Surrogate-model predictions

ML-r2SCAN+rVV10 run on R3m NiS(11-20)/Cmcm Y3Ge4(001) interface finished: work of separation = 1.96 J/m²
ML-r2SCAN+rVV10 run on Imma BaAg2(112)/C2/m BaBiO3(111) interface (remark: this method failed a lab check: work of separation) finished: work of separation = 2.01 J/m²
ML-r2SCAN+rVV10 run on C2/m MnPS3(001)/Fm-3m CaF2(111) interface finished: work of separation = 0.25 J/m²
ML-r2SCAN+rVV10 run on Pm-3n V3Ge(100)/R-3 BaSnF6(01-12) interface (remark: this method failed a lab check: work of separation) finished: work of separation = 1.51 J/m²
ML-r2SCAN+rVV10 run on P42/mnm IrO2(100)/Cmcm Sr2Ta2O7(010) interface (remark: this method failed a lab check: work of separation) finished: work of separation = 0.89 J/m²
ML-r2SCAN+rVV10 run on Fm-3m Th(111) on P-421m AgYTe2(100) (remark: this method failed a lab check: work of separation) finished: work of separation = 1.54 J/m²
ML-r2SCAN+rVV10 run on I-42m V3S(110) on Fm-3m HfN(100) finished: work of separation = 3.73 J/m²
ML-r2SCAN+rVV10 run on Imm2 Cu2GeTe3(010)/I-42d AgInSe2(101) interface (remark: this method failed a lab check: work of separation) finished: work of separation = 0.34 J/m²